Machine-learning estimates, not calculations

According to ML-predicted r²SCAN+rVV10, the Bi4Ge3O12(110)/SrHCl(001) interface has a work of separation of 0.45 J/m².

At the ML-predicted r²SCAN+rVV10 level, the Pd2Si(10-10)/ZnSe(110) interface (remark: this method failed a lab check: work of separation) shows a work of separation of 1.02 J/m².

At the ML-predicted r²SCAN+rVV10 level, the LaSeF(10-10)/BiOI(001) interface shows a work of separation of 0.16 J/m².

According to ML-predicted r²SCAN+rVV10, the LaGa2(10-11)/Ag2BaS2(0001) interface (remark: this method failed a lab check: work of separation) has a work of separation of 1.36 J/m².